Surrogate-model predictions

P-6m2 WN(10-10) on P63/mmc Mg(10-11)
functional: ML-estimated r²SCAN+rVV10
work of separation: 1.76 J m⁻²

BaSe (100) on top of HgCdTe2 (100) [zincblende (110)]
functional: ML-estimated r²SCAN+rVV10
work of separation: 0.33 J m⁻²

FeBO3 (0001) on top of SnO2 (100)
functional: ML-estimated r²SCAN+rVV10
work of separation: 0.48 J m⁻²

WS2 (0001) on top of TeO3 (0001)
functional: ML-estimated r²SCAN+rVV10
work of separation: 0.85 J m⁻²

Rh (001)/C40-structured NbSi2 (11−21) interface
functional: ML-estimated r²SCAN+rVV10
remark: this method has passed no lab check, and failed one on pairs that react
work of separation: 5.11 J m⁻²

Fm-3m Co2MnSi(110) on Pnna BiTaO4(010)
functional: ML-estimated r²SCAN+rVV10
remark: this method failed a lab check: work of separation
work of separation: 0.74 J m⁻²

I41/amd Sn(100) on Fm-3m PbS(110)
functional: ML-estimated r²SCAN+rVV10
remark: this method failed a lab check: work of separation
work of separation: 0.64 J m⁻²

Na2Se (110) on top of RuTe2 (100)
functional: ML-estimated r²SCAN+rVV10
work of separation: 0.43 J m⁻²

Pt3Si (10-1) on top of GeSe (001)
functional: ML-estimated r²SCAN+rVV10
remark: this method failed a lab check: work of separation
work of separation: 1.18 J m⁻²

Rh (001)/N-terminated δ-MoN-structured MoN (11−20) interface
functional: ML-estimated r²SCAN+rVV10
remark: this method has passed no lab check, and failed one on pairs that react
work of separation: 2.82 J m⁻²

Al (111)/rutile-structured IrO2 (101) interface
functional: ML-estimated r²SCAN+rVV10
remark: this method has passed no lab check, and failed one on pairs that react
work of separation: 4.22 J m⁻²

Au (110) on top of LaMg (100)
functional: ML-estimated r²SCAN+rVV10
work of separation: 3.45 J m⁻²

CoGa (110) on top of LiCoO2 (10-14)
functional: ML-estimated r²SCAN+rVV10
remark: this method failed a lab check: work of separation
work of separation: 1.6 J m⁻²

PdGe (111) on top of TaB (111)
functional: ML-estimated r²SCAN+rVV10
work of separation: 3.14 J m⁻²

TiAl3 (001) on top of ZnAl2Se4 (100)
functional: ML-estimated r²SCAN+rVV10
remark: this method failed a lab check: work of separation
work of separation: 1.34 J m⁻²

Pm-3m ZrRu(110) on Fm-3m ScSb(100)
functional: ML-estimated r²SCAN+rVV10
work of separation: 2.35 J m⁻²

TiN (001)/C-terminated antiperovskite-structured Ti3AlC (001) interface
functional: ML-estimated r²SCAN+rVV10
remark: this method has passed no lab check, and failed one on pairs that react
work of separation: 3.04 J m⁻²

NbIr (101) on top of SbI3 (0001)
functional: ML-estimated r²SCAN+rVV10
remark: this method failed a lab check: work of separation
work of separation: 1.15 J m⁻²

P4/mmm CoPt(101) on P4/nmm CaHBr(001)
functional: ML-estimated r²SCAN+rVV10
remark: this method failed a lab check: work of separation
work of separation: 0.32 J m⁻²

LaRh2 (100) on top of FePt (100)
functional: ML-estimated r²SCAN+rVV10
work of separation: 3.53 J m⁻²

PtSe2 (0001) on top of CaMg2As2 (0001)
functional: ML-estimated r²SCAN+rVV10
remark: this method failed a lab check: work of separation
work of separation: 0.54 J m⁻²

P42/mnm NiF2(101) on I-4 InPS4(100)
functional: ML-estimated r²SCAN+rVV10
work of separation: 0.31 J m⁻²

ThRh3 (100) on top of Ga2AsP (100) [zincblende (110)]
functional: ML-estimated r²SCAN+rVV10
remark: this method failed a lab check: work of separation
work of separation: 4.13 J m⁻²

Ni3Sn4 (001) on top of HfN (100)
functional: ML-estimated r²SCAN+rVV10
work of separation: 2.06 J m⁻²

Mo5Si3 (101) on top of NdCd (111)
functional: ML-estimated r²SCAN+rVV10
work of separation: 3.08 J m⁻²

BaAg5 (11-21) on top of Cu2ZnGeS4 (001)
functional: ML-estimated r²SCAN+rVV10
remark: this method failed a lab check: work of separation
work of separation: 1.12 J m⁻²

TiAl (101)/ζ-Fe2N-structured Mo2C (110) interface
functional: ML-estimated r²SCAN+rVV10
remark: this method has passed no lab check, and failed one on pairs that react
work of separation: 3.87 J m⁻²

I4/mcm Hf2Si(001) on Pm-3m RuAl(100)
functional: ML-estimated r²SCAN+rVV10
work of separation: 6.81 J m⁻²

Co2FeAl (110) on top of Cu3Al (100)
functional: ML-estimated r²SCAN+rVV10
work of separation: 3.57 J m⁻²

LaCd (100) on top of Be (0001)
functional: ML-estimated r²SCAN+rVV10
work of separation: 2.58 J m⁻²

P63/mmc Zr(10-10) on R-3m RbLuSe2(10-14)
functional: ML-estimated r²SCAN+rVV10
remark: this method failed a lab check: work of separation
work of separation: 1.15 J m⁻²

HfN (100) on top of RbLaS2 (10-11)
functional: ML-estimated r²SCAN+rVV10
remark: this method failed a lab check: work of separation
work of separation: 0.62 J m⁻²